Estimated by a model fitted to DFT

formula, method, remark, result
Fm-3m KCl(100) with a R-3m NaErS2(10-14) overlayer, ML-predicted r2SCAN+rVV10, -, work of interfacial separation 0.34 J m-2
Zr(0001) on an O-terminated PdCoO2(0001) substrate, ML-predicted r2SCAN+rVV10, "this method has passed no lab check, and failed one on pairs that react", work of separation (WoS) 6.07 J m-2
Pd(001) on a MoB(112) substrate, ML-predicted r2SCAN+rVV10, "this method has passed no lab check, and failed one on pairs that react", work of separation (WoS) 4.12 J m-2
I4/mmm WSi2(110) with a Fm-3m ZrN(100) overlayer, ML-predicted r2SCAN+rVV10, -, work of interfacial separation 2.51 J m-2
Imma Ca3GeO(110) with a P63/mmc Nd(0001) overlayer, ML-predicted r2SCAN+rVV10, this method failed a lab check: work of separation, work of interfacial separation 1.5 J m-2
Pbcn AlTaO4(010) with a Pnma Ca2Si(100) overlayer, ML-predicted r2SCAN+rVV10, -, work of interfacial separation 1.35 J m-2
I41/a CaMoO4(001) with a C2/m NbTe2(10-1) overlayer, ML-predicted r2SCAN+rVV10, this method failed a lab check: work of separation, work of interfacial separation 0.31 J m-2
R3m InGaZnO4(11-20) with a P6/mmm LaGa2(0001) overlayer, ML-predicted r2SCAN+rVV10, this method failed a lab check: work of separation, work of interfacial separation 2.83 J m-2
P4132 Ta3Al2C(100) on Cmcm TaB(010), ML-predicted r2SCAN+rVV10, -, work of interfacial separation 5.98 J m-2
R-3m Pt2Te3(0001) on F-43m AlAs(111)A, ML-predicted r2SCAN+rVV10, this method failed a lab check: work of separation, work of interfacial separation 0.64 J m-2
I4/mmm Bi2O2Se(112) with a Fd-3m Ge(100) overlayer, ML-predicted r2SCAN+rVV10, -, work of interfacial separation 0.9 J m-2
I4/mmm ZrAl3(001) with a Pm-3m ScRh3(100) overlayer, ML-predicted r2SCAN+rVV10, -, work of interfacial separation 6.62 J m-2